Estimates from a network trained on simulations for known or invented materials (not calculations)

[ML-r2SCAN+rVV10] Os(0001)/TiSi-terminated Ti₅Si₃(101̄1) (remark: this method failed a lab check): reversible work per unit area to separate the interface into two free surfaces = 4.6 J m-2
[ML-r2SCAN+rVV10] orthorhombic Hf₃O₅Te (space group Cmc2₁): electron effective mass m* = 1.5 m_e